Estimated by a model fitted to DFT

formula, theory, work of separation per unit area [J/m2]
Ba₂ZrO₄ (001) (I4/mmm) on top of BaZnO₂ (011̄2) (P3₁21), estimated r2SCAN+rVV10, 0.76